compound, symmetry, theory, interband ε2 (1.25 eV)
Y2Rh2SnC, Immm, ML-r2SCAN, 18
Au2Pd3Rh, No. 65, ML-r2SCAN, 39
C3N2O5Ti15, No. 15, ML-r2SCAN, 30
MoV12W3, No. 123, ML-r2SCAN, 22
Ca2RhPt3Ge4, P-4m2, ML-r2SCAN, 34
Co4Cu8Pd3Ru2Zn, No. 63, ML-r2SCAN, 42
Mg4YZr, No. 47, ML-r2SCAN, 28
MnNb3Rh12Zn2, No. 65, ML-r2SCAN, 48
FeN2Ti4, No. 63, ML-r2SCAN, 29
C7Fe7NSr16, No. 87, ML-r2SCAN+rVV10, 11
Ba3S4Sb4, No. 71, ML-r2SCAN+rVV10, 5.8
TiIrZn5, P4/mmm, ML-r2SCAN, 24
La2MgSiTi, No. 123, ML-r2SCAN, 29
Cu2La12SiZn, No. 139, ML-r2SCAN, 44
Ge3Ho3Ir2, No. 63, ML-r2SCAN, 21
Ir3Ni, No. 123, ML-r2SCAN, 57